Machine-learning estimates, not calculations

| Formula | Case | Functional | Migration barrier [eV] |
|---|---|---|---|
| 4H-SiC | Cr_i(+2) | ML-predicted HSE06 | 3.25 |